Estimates, from a fitted model

Table. ML-estimated in-plane lattice constant [Å].
LiAl0.89Zn0.11 (Fd-3m), 8.05
V2ScYO8 (I41/amd), 7.13
SnRuY2 (I-4m2), 5.178
YMnNaF6 (P321), 7.10
CuNdSTe (P4/nmm), 4.518
CeSiNb (P4/nmm), 4.143
Ni4PrB (P6/mmm), 4.926
Ba3Ho2H2O5 (I4/mmm), 4.242
PdGaMn (P63/mmc), 4.404
Cu2Zr3Te (P4mm), 4.189
ScAgRb2Br6 (Fm-3m), 10.97
TaO2Cl (Pm-3m), 3.986
Sn2Ni2Y (I4/mmm), 4.286
Si3Os7 (P63mc), 6.287
BaAsSe (P63/mmc), 6.64
DyTlSe2 (R-3m), 4.140